Surrogate-model predictions

4H-SiC (P6_3mc, #186), Ru_Si-Ag_Si associate by estimated HSE06 => binding energy (positive if they attract) (Ag_Si(-2) + Ru_Si(-1) → Ag_Si–Ru_Si(-3)) 0.46 eV